Within ML-r2SCAN shifted to the HSE06 gap, SrHfSc4Fe2S11 [C2] is found to have a direct-transition absorption onset at α = 10 × 10⁴ cm⁻¹ of 2.7 eV.
monoclinic GdCrCl6 [C2, #5] was studied in ML-r2SCAN+U shifted to the HSE06 gap, where its direct-transition absorption onset at α = 10 × 10⁴ cm⁻¹ equals 4.7 eV.
Mn2VO3(AsO4) [Cm] was studied in ML-r2SCAN+U shifted to the HSE06 gap, where its direct-transition absorption onset at α = 10 × 10⁴ cm⁻¹ equals 2.9 eV.
tetragonal Cs2RbCa2F7 [I4/mmm, #139] was studied in ML-r2SCAN+rVV10 shifted to the HSE06 gap, where its direct-transition absorption onset at α = 10 × 10⁴ cm⁻¹ equals 9.2 eV.
Within ML-r2SCAN shifted to the HSE06 gap, triclinic BaSe3S4 [P-1, #2] is found to have a direct-transition absorption onset at α = 10 × 10⁴ cm⁻¹ of 2.4 eV.
tetragonal Ba2ScO3F [I4mm, #107] was studied in ML-r2SCAN shifted to the HSE06 gap, where its direct-transition absorption onset at α = 10 × 10⁴ cm⁻¹ equals 6.2 eV.
Within ML-r2SCAN+U+rVV10 shifted to the HSE06 gap, tetragonal Cs2VS5F [I4mm, #107] is found to have a direct-transition absorption onset at α = 10 × 10⁴ cm⁻¹ of 2.3 eV.
orthorhombic GdMgO(BO3) [Pnma, #62] was studied in ML-r2SCAN shifted to the HSE06 gap, where its direct-transition absorption onset at α = 10 × 10⁴ cm⁻¹ equals 7.0 eV.
monoclinic CsNaMgTe2 [C2/c, #15] was studied in ML-r2SCAN+rVV10 shifted to the HSE06 gap, where its direct-transition absorption onset at α = 10 × 10⁴ cm⁻¹ equals 3.9 eV.
Within ML-r2SCAN+rVV10 shifted to the HSE06 gap, monoclinic CH4WCs2O4 [P2, #3] is found to have a direct-transition absorption onset at α = 10 × 10⁴ cm⁻¹ of 5.8 eV.
Zn3O2(BO3) [Pbam] was studied in ML-r2SCAN+U shifted to the HSE06 gap, where its direct-transition absorption onset at α = 10 × 10⁴ cm⁻¹ equals 2.3 eV.
tetragonal BaAu2F12 [P-4m2, #115] was studied in ML-r2SCAN+rVV10 shifted to the HSE06 gap, where its direct-transition absorption onset at α = 10 × 10⁴ cm⁻¹ equals 4.5 eV.